# A fitted model's guesses for known or invented materials (not simulated directly)

With ML-r2SCAN, we obtain for ordered Ba0.25Ca0.75ZrO3 (Pm, No. 6) (calculated at 300 K) a median velocity of the phonons responsible for heat conduction of 3.35 km s⁻¹.

Calculations on Ga3ScP4 (P-43m, No. 215) (calculated at 300 K) with ML-r2SCAN yield a median velocity of the phonons responsible for heat conduction of 2.89 km s⁻¹.

With ML-r2SCAN, we obtain for Na2ZnSiO4 (Pmn2_1, No. 31) (calculated at 300 K) a median velocity of the phonons responsible for heat conduction of 3.00 km s⁻¹.

With ML-r2SCAN+U, we obtain for Ba6Nb2SbPb2O16 (P1) (at 300 K) a median velocity of the phonons responsible for heat conduction of 2.05 km s⁻¹.

Calculations on Ca3HfZn8O13 (P2_1, No. 4) (calculated at 300 K) with ML-r2SCAN yield a median velocity of the phonons responsible for heat conduction of 2.57 km s⁻¹.

With ML-r2SCAN, we obtain for CrMo3O12 (P1, No. 1) (calculated at 300 K) a median velocity of the phonons responsible for heat conduction of 2.57 km s⁻¹.

Calculations on CaMg2Ga2N4 (Cm) (at 300 K) with ML-r2SCAN yield a median velocity of the phonons responsible for heat conduction of 3.81 km s⁻¹.

Calculations on Ba3Se4 (Fdd2) (at 300 K) with ML-r2SCAN+rVV10 yield a median velocity of the phonons responsible for heat conduction of 1.58 km s⁻¹.

With ML-r2SCAN+U, we obtain for Sr2CrSbO6 (Fm-3m) (at 300 K) a median velocity of the phonons responsible for heat conduction of 3.53 km s⁻¹.

With ML-r2SCAN+U, we obtain for Ac2Ni3O8 (C2/m, No. 12) (calculated at 300 K) a median velocity of the phonons responsible for heat conduction of 2.68 km s⁻¹.

With ML-r2SCAN+U, we obtain for MgSbO2Cl (P2_1/m, No. 11) (calculated at 300 K) a median velocity of the phonons responsible for heat conduction of 2.62 km s⁻¹.

Calculations on Ba2AlTaO6 (Fm-3m, No. 225) (calculated at 300 K) with ML-r2SCAN yield a median velocity of the phonons responsible for heat conduction of 3.27 km s⁻¹.

With ML-r2SCAN+rVV10, we obtain for ordered Ba2LaInTe3.5Se1.5 (C2/m, No. 12) (calculated at 300 K) a median velocity of the phonons responsible for heat conduction of 1.46 km s⁻¹.

With ML-r2SCAN, we obtain for ScZr3F15 (C222, No. 21) (calculated at 300 K) a median velocity of the phonons responsible for heat conduction of 2.79 km s⁻¹.

Calculations on Nd3GaO6 (Cmc2_1, No. 36) (calculated at 300 K) with ML-r2SCAN yield a median velocity of the phonons responsible for heat conduction of 2.74 km s⁻¹.

Calculations on Mg2(KO3)H (P-3, No. 147) (calculated at 300 K) with ML-r2SCAN yield a median velocity of the phonons responsible for heat conduction of 3.57 km s⁻¹.

With ML-r2SCAN, we obtain for ordered Ge0.25Si0.75P (I-42m, No. 121) (calculated at 300 K) a median velocity of the phonons responsible for heat conduction of 3.66 km s⁻¹.

Calculations on MgMnO(AsO4) (Cc, No. 9) (calculated at 300 K) with ML-r2SCAN+U yield a median velocity of the phonons responsible for heat conduction of 3.23 km s⁻¹.

With ML-r2SCAN, we obtain for BiInS3 (Pnma, No. 62) (calculated at 300 K) a median velocity of the phonons responsible for heat conduction of 1.67 km s⁻¹.

With ML-r2SCAN+rVV10, we obtain for Sr2AgAlS4 (P2_1/c, No. 14) (calculated at 300 K) a median velocity of the phonons responsible for heat conduction of 2.10 km s⁻¹.

With ML-r2SCAN, we obtain for Ba3In2Cl12 (Pnnm, No. 58) (calculated at 300 K) a median velocity of the phonons responsible for heat conduction of 1.63 km s⁻¹.

With ML-r2SCAN, we obtain for KBaPS4 (Pnma) (at 300 K) a median velocity of the phonons responsible for heat conduction of 1.65 km s⁻¹.

With ML-r2SCAN+U, we obtain for YUFeWF12 (P4/mmm, No. 123) (calculated at 300 K) a median velocity of the phonons responsible for heat conduction of 2.46 km s⁻¹.

With ML-r2SCAN+U, we obtain for Ba2CoInO5 (Imma) (at 300 K) a median velocity of the phonons responsible for heat conduction of 2.45 km s⁻¹.